Machine-learning estimates (not calculations)

| Compound | Space group | Theory | Estimated E_g [eV] |
|---|---|---|---|
| Mn18H16Mg2S3 | Pmm2 | ML-HSE06 | 0.76 |